Machine-learning estimates for real and hypothetical materials

ML-DFT-r2SCAN run on CoCr₂Te₄ (cobalt chromium telluride) (space group P1̄), (011̄) facet finished: average surface stress (f_xx + f_yy)/2 (positive in tension) = 0.75 N/m